Rough figures, taken from calculations and perturbed at random.

Result for Sn-doped a-Ti₀.₅₀(Si,Ge)0.50/Si₀.₅Ge₀.₅ contact sample 15 (dopant on Si site 1, plane 3, coordination: 2 Ge + 2 Si), approximate r2SCAN (VASP, relaxed) level, energy of segregation from the bulk: about 0.0 eV.
For PtP₂(100) grown on LaSF(001), the barrier height for electrons going from LaSF to PtP₂ at the approximate r2SCAN+rVV10 with HSE06 band edges level of theory is about 1.17 eV.
The unrelaxed interfacial separation energy per unit area obtained with approximate DFT (r2SCAN) for crystalline AlRu/a-HfO₂, with 4.5 interfacial O atoms per nm² (remark: a learned potential made the glass) is about 2.64 J/m².
The approximate DFT (r2SCAN) data give the migration energy barrier along the [0 0 1] direction for diffusion of interstitial Be in rutile SnO₂ (q=+2) as 1.26 eV.
